Machine-learning estimates, not calculations

With ML-HSE06, we obtain for a complex of Cu incorporated on the W sublattice and Al incorporated on the W sublattice in 2H-WS2 (P63/mmc, hexagonal) a binding energy (positive if they attract) (Al_W(-2) + Cu_W(-1) → Al_W–Cu_W(-3)) of -0.09 eV.
Calculations on migration of the Bi interstitial in O2 Sn1 (P42/mnm, tetragonal) (rutile, charge state +3) with ML-predicted r2SCAN yield a migration barrier of 1.47 eV.
Calculations on a complex of Se incorporated on the O sublattice and Sc incorporated on the Zr sublattice in monoclinic ZrO2 with ML-estimated HSE06 yield a binding energy (positive if they attract) (between neutral defects) of 1.47 eV.
Calculations on a complex of an Al vacancy and In incorporated on the Al sublattice in wurtzite AlN (P63mc, hexagonal) with surrogate HSE06 yield a binding energy (positive if they attract) (Fermi level at the valence band's top) of 0.01 eV.
With estimated HSE06, we obtain for a complex of Ga incorporated on the Zn sublattice and As incorporated on the Zn sublattice in wurtzite ZnO (P63mc, hexagonal) a binding energy (positive if they attract) (Fermi level at the conduction band's bottom) of -0.4 eV.
With ML-predicted HSE06, we obtain for a complex of a Ga vacancy and Mo incorporated on the Ga sublattice in beta-Ga2O3 (C2/m, monoclinic) a binding energy (positive if they attract) (Mo_Ga(+1) + v_Ga(-3) → Mo_Ga–v_Ga(-2)) of 1.54 eV.
With estimated HSE06, we obtain for O on C's site next to interstitial Mn in C (Fd-3m) (remark: shallow levels aren't counted) a transition level above valence band (+1/0) of 2.94 eV.
Calculations on a complex of the Fe interstitial and a C vacancy in 4H-SiC with estimated HSE06 yield a binding energy (positive if they attract) (v_C(0) + Fe_i(+1) → v_C–Fe_i(+1)) of 2.46 eV.